Estimated by a model fitted to DFT

| formula | functional | remark | work of separation W_sep [J/m²] |
|---|---|---|---|
| rhombohedral Sr3V2O8 (0001)/tetragonal SrCu2O2 (100) | ML-estimated r2SCAN+rVV10 | - | 1.13 |
| cubic Au (111)/hexagonal MoC (10-10) | ML-estimated r2SCAN+rVV10 | - | 2.42 |
| Cmcm V2B3(010) on P63/mmc Ti2AlN(0001) | ML-estimated r2SCAN+rVV10 | - | 4.67 |
| cubic Cr (110)/rhombohedral Ba2BiSbO6 (11-20) | ML-estimated r2SCAN+rVV10 | this method failed a lab check: work of separation | 3.27 |
| P4/mbm Ta3B2(100) on P-6m2 TaN(10-10) | ML-estimated r2SCAN+rVV10 | - | 3.48 |
| Im-3m Mo(111) on Fd-3m LuRh2(100) | ML-estimated r2SCAN+rVV10 | - | 4.42 |
| cubic Au (111)/cubic Nb3Al2C (100) | ML-estimated r2SCAN+rVV10 | - | 3.31 |
| Fm-3m Ni(100) on Pm-3m SrMg(111) | ML-estimated r2SCAN+rVV10 | - | 2.7 |
| tetragonal W5Si3 (100)/tetragonal InBi (001) | ML-estimated r2SCAN+rVV10 | - | 1.61 |
| tetragonal Mo5Si3 (110)/SiO2 (100) (P4_12_12) | ML-estimated r2SCAN+rVV10 | this method failed a lab check: work of separation | 2.64 |
| hexagonal Hf2S (10-10)/cubic V (100) | ML-estimated r2SCAN+rVV10 | - | 3.2 |
| CuAu(101) on CoO-ended PtCoO2(01−11) (delafossite structure) | ML-estimated r2SCAN+rVV10 | this method has passed no lab check, and failed one on pairs that react | 1.99 |